# ML estimates for known or invented materials

Task: estimate the ML-r2SCAN+rVV10 result for melt-quenched amorphous In2O3-Ga2O3-Al2O3-SnO2 (molar ratio 26.3:23.7:19.5:30.5) (remark: a learned potential made the glass).
Answer: mass density 5.67 g/cm3

Q: What does ML-r2SCAN+rVV10 give for amorphous Al46Ti21Hf21Y12 oxide (remark: a learned potential made the glass)?
A: The mass density is 5.21 g/cm3.